Estimated by a model fitted to DFT

Formula  Space group  System  Method  Remark  Result
wurtzite BeO  No. 186  defect pair of zirconium substituting for beryllium and zirconium substituting for beryllium  ML-HSE  shallow levels aren't counted  transition level above valence band (0/-1) 8.32 eV
2H-WSe2  P63/mmc  P on W's site next to interstitial H  ML-predicted HSE  -  binding energy (positive if they attract) (P_W(-1) + H_i(+1) → P_W–H_i(0)) 1.06 eV
ZrSiO4  I41/amd  Re on Zr's site next to Zn on Zr's site  surrogate HSE  shallow levels aren't counted  transition level above valence band (+1/0) 2.62 eV
wurtzite GaN  -  defect pair of germanium substituting for gallium and beryllium in an interstitial position  estimated HSE  -  binding energy (positive if they attract) (Fermi level at the conduction band's bottom) 0 eV
HfSiO4  No. 141  defect pair of gallium substituting for silicon and a hafnium vacancy  surrogate HSE  shallow levels aren't counted  transition level below conduction band (-4/-5) 4.31 eV
anatase TiO2  I41/amd  Ca on Ti's site next to Zr on Ti's site  surrogate HSE  -  binding energy (positive if they attract) (Ca_Ti(-2) + Zr_Ti(0) → Ca_Ti–Zr_Ti(-2)) -0.07 eV
cubic InP  No. 216  defect pair of carbon substituting for phosphorus and gallium substituting for phosphorus  estimated HSE  shallow levels aren't counted  transition level below conduction band (+1/0) 0.99 eV
w-AlN  -  defect pair of zinc substituting for aluminum and cobalt in an interstitial position  ML-estimated HSE  shallow levels aren't counted  transition level above valence band (+2/+1) 0.75 eV
bixbyite In2O3  Ia-3  Be on In's site next to F on O's site  ML-estimated HSE  shallow levels aren't counted  transition level above valence band (+1/0) 0.75 eV
rocksalt MgO  -  defect pair of aluminum substituting for magnesium and carbon substituting for oxygen  ML-HSE  shallow levels aren't counted  transition level above valence band (+1/0) 2.81 eV
low quartz (SiO2)  -  defect pair of sulfur substituting for oxygen and tellurium substituting for oxygen  ML-HSE  -  binding energy (positive if they attract) (S_O(0) + Te_O(-1) → S_O–Te_O(-1)) 0.69 eV
cubic GaAs  -  defect pair of tellurium substituting for arsenic and zirconium substituting for gallium  ML-HSE  -  binding energy (positive if they attract) (Fermi level at the conduction band's bottom) -0.04 eV
monoclinic HfO2  -  defect pair of lutetium substituting for hafnium and nitrogen in an interstitial position  estimated HSE  -  binding energy (positive if they attract) (Lu_Hf(-1) + N_i(-3) → Lu_Hf–N_i(-4)) -0.39 eV
4H-SiC  -  defect pair of chlorine substituting for silicon and sulfur substituting for carbon  ML-predicted HSE  shallow levels aren't counted  transition level above valence band (-1/-2) 3.13 eV
cubic Y2O3  No. 206  defect pair of magnesium substituting for yttrium and zinc substituting for yttrium  estimated HSE  -  binding energy (positive if they attract) (Mg_Y(-1) + Zn_Y(-1) → Mg_Y–Zn_Y(-2)) -0.04 eV
Cu2O  No. 224  migration of the tungsten interstitial, cuprite, 2+ charge state  estimated r²SCAN  -  migration barrier 1.04 eV
BAs  No. 216  diffusion of boron-site hafnium via boron vacancies, zinc-blende, neutral charge state  surrogate HSE  -  migration barrier 4.08 eV
rutile GeO2  P42/mnm  C on O's site next to W on Ge's site  ML-estimated HSE  shallow levels aren't counted  transition level above valence band (+8/+6) 0.18 eV
InGaZnO4  No. 10  defect pair of calcium substituting for zinc and lanthanum substituting for gallium, ordered alloy  ML-predicted HSE  -  binding energy (positive if they attract) (Ca_Zn(0) + La_Ga(0) → Ca_Zn–La_Ga(0)) 0.06 eV
α-Al2O3  R-3c  B on Al's site next to interstitial K  surrogate HSE  -  binding energy (positive if they attract) (B_Al(-2) + K_i(+1) → B_Al–K_i(-1)) 2.25 eV
sinoite (Si2N2O)  -  defect pair of selenium substituting for nitrogen and a nitrogen vacancy  ML-estimated HSE  -  binding energy (positive if they attract) (between neutral defects) 3.5 eV
β-Si3N4  -  defect pair of gallium substituting for silicon and a silicon vacancy  estimated HSE  -  binding energy (positive if they attract) (Fermi level at mid-gap) -0.79 eV
BN  No. 216  defect pair of oxygen substituting for nitrogen and tungsten substituting for boron  surrogate HSE  shallow levels aren't counted  transition level above valence band (0/-1) 5.11 eV
α-SnO  P4/nmm  Ti on Sn's site next to W on Sn's site  surrogate HSE  -  binding energy (positive if they attract) (between neutral defects) -0.02 eV